Task: estimate the ML-DD-RSH-CAM result for the point defect Cl_S in Ag₂ZnGeS₄ [Imm2, No. 44] (remark: further charges may be stable).
Answer: E(1-/0) - E_VBM 1.74 eV

Task: estimate the ML-r²SCAN with HSE06 band edges result for the point defect C_P in Ra₅Al₂P₆ [Pbam, No. 55] (remark: further charges may be stable).
Answer: E(1-/0) - E_VBM 0.74 eV

Task: estimate the ML-HSE06 hybrid DFT result for the point defect Ga_N in CdGeN₂ [I4̄2d, No. 122] (remark: further charges may be stable).
Answer: E(1-/0) - E_VBM 2.11 eV

Task: estimate the ML-r²SCAN with HSE06 band edges result for the point defect Bᵢ in LiBO₂ [Pbcm, No. 57] (remark: further charges may be stable).
Answer: E(1-/0) - E_VBM 5.18 eV

Task: estimate the ML-HSE06 hybrid DFT result for Li on Sr's site in Sr7Zr(BO3)6 [R-3] (remark: further charges may be stable).
Answer: E(1-/0) - E_VBM 0.94 eV

Q: What does ML-HSE06 hybrid DFT give for the point defect As_Se in Rb₂Pd₃Se₄ [Fddd, No. 70] (remark: further charges may be stable)?
A: The E(1-/0) - E_VBM is 0.74 eV.

Task: estimate the ML-r²SCAN with HSE06 band edges result for the point defect Ta_Ca in CaGeN₂ [Pbca, No. 61] (remark: further charges may be stable).
Answer: E(1-/0) - E_VBM 3.36 eV

Task: estimate the ML-r²SCAN with HSE06 band edges result for In on Sn's site in SnO2 [Pbcn] (remark: further charges may be stable).
Answer: E(1-/0) - E_VBM 1.16 eV

Q: What does ML-r²SCAN+rVV10 with HSE06 band edges give for the point defect Vac_Se in Ag₂Al₂Te₃Se [C2, No. 5] (remark: further charges may be stable)?
A: The E(1-/0) - E_VBM is 1.44 eV.

Task: estimate the ML-DD-RSH-CAM result for the point defect Hᵢ in Ba₅Pt₂O₉ [P321, No. 150] (remark: further charges may be stable).
Answer: E(1-/0) - E_VBM 2.99 eV

Task: estimate the ML-HSE06 hybrid DFT result for the point defect Al_Hf in Hf₂N₂S [Immm, No. 71] (remark: further charges may be stable).
Answer: E(1-/0) - E_VBM 0.15 eV

Q: What does ML-HSE06 hybrid DFT give for N on Te's site in Zn2TeS [Cm] (remark: further charges may be stable)?
A: The E(1-/0) - E_VBM is 0.03 eV.

Task: estimate the ML-HSE06 hybrid DFT result for the point defect C_N in BaSi₂O₂N₂ [Pbcn, No. 60] (remark: further charges may be stable).
Answer: E(1-/0) - E_VBM 2.19 eV

Task: estimate the ML-r²SCAN with HSE06 band edges result for the point defect Ge_Sn in stannite-type Cu₂MgSnS₄ (remark: further charges may be stable).
Answer: E(1-/0) - E_VBM 1.61 eV

Task: estimate the ML-HSE06 hybrid DFT result for V on Nb's site in Nb9VO25 [I-4] (remark: further charges may be stable).
Answer: E(1-/0) - E_VBM 2.34 eV

Task: estimate the ML-r²SCAN+rVV10 with HSE06 band edges result for the point defect Mn_Se in MnSe [Pnma, No. 62] (remark: further charges may be stable).
Answer: E(1-/0) - E_VBM 1.82 eV

Task: estimate the ML-HSE06 hybrid DFT result for the point defect C_Bi in Ti₂RuPdBi₂ [I4̄2d, No. 122] (remark: further charges may be stable).
Answer: E(1-/0) - E_VBM 0.27 eV

Task: estimate the ML-HSE06 hybrid DFT result for C on O's site in RbZn2(HPO4)(PO4) [P-1] (remark: further charges may be stable).
Answer: E(1-/0) - E_VBM 3.94 eV

Q: What does ML-r²SCAN with HSE06 band edges give for the point defect C_As in CuGa₂AsSe₂ [I4̄m2, No. 119] (remark: further charges may be stable)?
A: The E(1-/0) - E_VBM is 0.03 eV.

Q: What does ML-r²SCAN+rVV10 with HSE06 band edges give for F on Te's site in K2ScPuTe4 [P2/m] (remark: further charges may be stable)?
A: The E(1-/0) - E_VBM is 1.55 eV.

Q: What does ML-DD-RSH-CAM give for the point defect Hᵢ in SnGeTe₂ [R3m, No. 160] (remark: further charges may be stable)?
A: The E(1-/0) - E_VBM is 0.00 eV.

Task: estimate the ML-DD-RSH-CAM result for the point defect Se_Sb in BaSbO₂Cl [Cmcm, No. 63] (remark: further charges may be stable).
Answer: E(1-/0) - E_VBM 3.00 eV

Q: What does ML-DD-RSH-CAM give for the point defect Mg_Al in AlN [P6₃mc, No. 186] (remark: further charges may be stable)?
A: The E(1-/0) - E_VBM is 1.44 eV.

Task: estimate the ML-r²SCAN+rVV10 with HSE06 band edges result for the point defect Si_Te in CsLiSiTe₃ [C222₁, No. 20] (remark: further charges may be stable).
Answer: E(1-/0) - E_VBM 1.42 eV

Q: What does ML-HSE06 hybrid DFT give for the point defect C_As in Ga₄AsP₃ [P4̄3m, No. 215] (remark: further charges may be stable)?
A: The E(1-/0) - E_VBM is 0.03 eV.

Task: estimate the ML-DD-RSH-CAM result for the point defect Vac_S in Zn₂MgSiS₄ [Pmn2₁, No. 31] (remark: further charges may be stable).
Answer: E(1-/0) - E_VBM 2.75 eV

Q: What does ML-DD-RSH-CAM give for the point defect Vac_Ta in Na₉Ta₃Se₄S₈ [R3m, No. 160] (remark: further charges may be stable)?
A: The E(1-/0) - E_VBM is 2.54 eV.

Q: What does ML-HSE06 hybrid DFT give for the point defect Sb_Ge in Ba₂GeTe₂Se₂ [P2₁/m, No. 11] (remark: further charges may be stable)?
A: The E(1-/0) - E_VBM is 0.85 eV.

Task: estimate the ML-r²SCAN with HSE06 band edges result for the point defect Hf_La in La₄Zr₃O₁₂ [P1, No. 1] (remark: further charges may be stable).
Answer: E(1-/0) - E_VBM 4.90 eV

Q: What does ML-HSE06 hybrid DFT give for the point defect Al_O in YAsO₄ [I4₁/amd, No. 141] (remark: further charges may be stable)?
A: The E(1-/0) - E_VBM is 4.32 eV.

Q: What does ML-r²SCAN with HSE06 band edges give for the point defect Be_Al in grossite (CaAl₄O₇) (remark: further charges may be stable)?
A: The E(1-/0) - E_VBM is 1.76 eV.

Task: estimate the ML-r²SCAN with HSE06 band edges result for the point defect N_O in Mg₂Ta₂O₇ [P1̄, No. 2] (remark: further charges may be stable).
Answer: E(1-/0) - E_VBM 2.04 eV